Machine-learning estimates, not calculations

Within surrogate r²SCAN+rVV10, HfMo₂(111) (Fd-3m) deposited on MgBe₂N₂(0001) (P-3m1) (remark: this method failed a lab check: work of separation) is found to have a work of separation of 2.56 J/m². Within surrogate r²SCAN+rVV10, LaNi₂(110) (Fd-3m) deposited on ZrO₂(110) (Pca2₁) (remark: this method failed a lab check: work of separation) is found to have a work of separation of 2.19 J/m². Sn(100) (I4₁/amd) deposited on CuInSe₂(110) (I-42d) was studied in surrogate r²SCAN+rVV10 (remark: this method failed a lab check: work of separation), where its work of separation equals 0.61 J/m². Ce(001) on a MgF₂(100) (rutile structure) substrate was studied in surrogate r²SCAN+rVV10 (remark: this method failed a lab check: a work of adhesion's change between two substrates), where its work of separation equals 0.59 J/m². CrSBr(001) (Pmmn) deposited on AgBr(100) (Fm-3m) was studied in surrogate r²SCAN+rVV10, where its work of separation equals 0.25 J/m². Within surrogate r²SCAN+rVV10, Rb₂PtCl₆(100) (Fm-3m) deposited on GdTaO₄(11-1) (P2/c) is found to have a work of separation of 0.3 J/m². Within surrogate r²SCAN+rVV10, BaMg₂Sb₂(0001) (P-3m1) deposited on In₄Sn₃O₁₂(001) (P-1) is found to have a work of separation of 2.21 J/m². P4/mbm YB4(110) on P42/mnm MoO2(100) was studied in surrogate r²SCAN+rVV10, where its work of separation equals 2.67 J/m². Within surrogate r²SCAN+rVV10, V₃B₄(001) (Immm) deposited on Nb₂C(201) (Pnma) is found to have a work of separation of 5.68 J/m². RbErO₂(0001) (R-3m) deposited on AlSb(111)A (F-43m) was studied in surrogate r²SCAN+rVV10, where its work of separation equals 0.3 J/m². Al₃Sc(111) on a SrO-ended SrTiO₃(001) (cubic perovskite structure) substrate was studied in surrogate r²SCAN+rVV10 (remark: this method failed a lab check: a work of adhesion's change between two substrates), where its work of separation equals 0.89 J/m². Y₂C₃(100) (I-43d) deposited on Y₂BiO₂(001) (I4/mmm) was studied in surrogate r²SCAN+rVV10, where its work of separation equals 1.83 J/m². Au(111) (Fm-3m) deposited on Ti₃AlN(111) (Pm-3m) was studied in surrogate r²SCAN+rVV10, where its work of separation equals 3.89 J/m². Within surrogate r²SCAN+rVV10, Fm-3m Al(111) on Fm-3m LiCl(100) (remark: this method failed a lab check: work of separation) is found to have a work of separation of 0.27 J/m². Pnma Sr2Si(010) on P63/mmc CaIn2P2(10-12) was studied in surrogate r²SCAN+rVV10, where its work of separation equals 1.48 J/m². Within surrogate r²SCAN+rVV10, ScTe(10-13) (P6₃/mmc) deposited on La₂O₃(0001) (P-3m1) (remark: this method failed a lab check: work of separation) is found to have a work of separation of 1.37 J/m².